Approximate values from a learned model:

[ML-DFT (r2SCAN)] AlV gate on zirconia (remark: a learned potential made the glass): work of separation with slabs frozen at the interface geometry = 2.2 J m-2